Estimated by a model fitted to DFT

Compound; Functional; Remark; Interface separation energy [J/m²]
Ta2C(01−12) (anti-CdI2 type) covered by Be(0001); estimated r2SCAN+rVV10; this method has passed no lab check, and failed one on pairs that react; 3.46